A fitted model's guesses for real and hypothetical materials (not simulated directly)

Crystal  Symmetry  System  Functional  Remark  Result
Zr3Au/InAlP2(001)  -  -  ML-DFT-r2SCAN  -  interface energy -0.77 J/m2
1L GeS/Sb(0001) interface  -  -  ML-r2SCAN+rVV10  -  rigid work of separation 0.32 J/m2
Cu2ZnHfS4  I-42m  Al on Cu's site, in the growth that favours it most  ML-r2SCAN with HSE06 band edges  further charges may be stable  E_form (E_F at midgap) 2.03 eV
NH4B3O5  C2/c  -  ML-DFT-r2SCAN  without LO-TO splitting  highest Γ-point phonon frequency 3447 1/cm
α-CdP2  -  substitutional C on the P site  ML-DFT-HSE06  further charges may be stable  donor level (+1/0) above E_v 0.37 eV
Sr/N-terminated diamond(110)  -  -  ML-DFT-r2SCAN  -  interface energy 4.13 J/m2
AsCdPSn  No. 24  substitutional Al on the Sn site  ML-r2SCAN+rVV10 with HSE06 band edges  further charges may be stable  acceptor ionization energy (0/-1) 0.01 eV
Ca3STe2  No. 9  -  ML-r2SCAN+rVV10  -  direction-averaged phonon thermal conductivity of the isotopically pure crystal at 300 K from the Boltzmann transport equation with r2SCAN 1.44 W m-1 K-1
MgHfCoPd  F-43m  -  ML-DFT-r2SCAN  -  estimated band-gap energy 0.00 eV
Ce(001)/MoN(10−11)  -  -  ML-r2SCAN+rVV10  this method failed a lab check  W_sep 3.72 J/m2
amorphous Si61Al23K16 oxynitride with 7% N  -  -  ML-r2SCAN+rVV10  a learned potential made the glass  ΔE_f -2.83 eV atom⁻¹
Ge2YZn2 (001) surface  No. 63  -  ML-DFT-r2SCAN  -  surface energy σ 0.99 J/m2
Be2SnGeP4  I-4  carriers: electrons  ML-HSE06 with spin-orbit coupling where it matters  -  CBM effective mass 0.38 m0
GdITe  No. 59  -  ML-DFT-r2SCAN  -  bulk modulus K 13.5 GPa
Ta2As4O15  P21  -  ML-DFT-r2SCAN  -  hole effective mass m_p* 14.4 m0
K2S7Sb14Te  No. 161  -  ML-DFT-HSE06  -  estimated band-gap energy 1.40 eV
As8Li8PoSe8Te7  No. 6  -  ML-DFT-r2SCAN  -  hole effective mass m_p* 0.39 m0
Cu5S7Sn2  No. 5  -  ML-DFT-r2SCAN  -  estimated band-gap energy 0.00 eV
As3CoLi7Pt2Rh9  No. 156  -  ML-DFT-r2SCAN  -  electron-phonon resistivity at 300 K 18.9 uOhm cm
GaO4SmSr  No. 33  -  ML-DFT-r2SCAN  -  bulk modulus K 118 GPa
C2S2Sc3Zr  No. 156  -  ML-DFT-r2SCAN  without LO-TO splitting  highest Γ-point phonon frequency 567 1/cm
ScHO  F-43m  -  ML-DFT-HSE06  -  estimated band-gap energy 4.40 eV
CoNNaO4Sb  No. 174  -  ML-r2SCAN+D4  -  enthalpy of formation -1.13 eV atom⁻¹
Hf2NdO12PrSbTa (0001) surface  No. 149  -  an ML model of the study of adsorption in HSE06 (starting from r2SCAN's structures)  -  H adsorption energy (HSE06) 0.58 eV